Properties predicted by machine learning for possibly hypothetical materials (not calculations)

Within ML-r²SCAN+rVV10 shifted to the HSE06 gap, orthorhombic BaIn2Te2S2 (Cccm) is found to have a direct contribution to the absorption coefficient at 589 nm of 0 per μm.